Surrogate-model predictions

With ML-estimated HSE06, we obtain for S on Ge's site next to Zn on Ge's site in diamond-cubic Ge (space group Fd-3m) a binding energy ((S_Ge–Zn_Ge)[0] from S_Ge[2+] + Zn_Ge[2-], energy cost of separating the pair) of 1.73 eV.

With ML-estimated HSE06, we obtain for an In substitutional on Ga neighboring a N vacancy in hexagonal GaN a binding energy ((In_Ga–V_N)[+] from In_Ga[0] + V_N[+], energy cost of separating the pair) of 0.57 eV.

Calculations on a P substitutional on O neighboring H at an interstitial site in monoclinic HfO2 with ML-HSE06 yield a binding energy ((P_O–H_i)[6+] from P_O[5+] + H_i[+], energy cost of separating the pair) of -0.64 eV.

Calculations on an Y substitutional on Zr neighboring a Zn substitutional on Hf in HfZrO4 (space group Pc) (compositionally ordered alloy) with ML-estimated HSE06 yield a binding energy ((Y_Zr–Zn_Hf)[-] from Y_Zr[-] + Zn_Hf[0], energy cost of separating the pair) of 0.61 eV.

Calculations on a La substitutional on Ga neighboring Be at an interstitial site in zinc-blende GaAs with ML-estimated HSE06 yield a binding energy ((La_Ga–Be_i)[0] from La_Ga[0] + Be_i[0], energy cost of separating the pair) of 0.27 eV.

Calculations on a Sn substitutional on Al neighboring an Y substitutional on Al in sapphire (Al2O3) with estimated HSE06 yield a binding energy ((Sn_Al–Y_Al)[+] from Sn_Al[+] + Y_Al[0], energy cost of separating the pair) of 0.12 eV.

Calculations on a P substitutional on O neighboring a Sr substitutional on Si in quartz (SiO2) (space group P3221) with ML-HSE06 yield a binding energy ((P_O–Sr_Si)[2+] from P_O[+] + Sr_Si[+], energy cost of separating the pair) of 6.23 eV.

Calculations on a substitutional B dopant neighboring a substitutional Bi dopant in diamond (C) with estimated HSE06 yield a binding energy (neutral pair from neutral constituents, energy cost of separating the pair) of 4.99 eV.

With ML-HSE06, we obtain for C on Si's site next to interstitial Fe in 4H-SiC (space group P63mc) a binding energy (neutral pair from neutral constituents, energy cost of separating the pair) of 0.91 eV.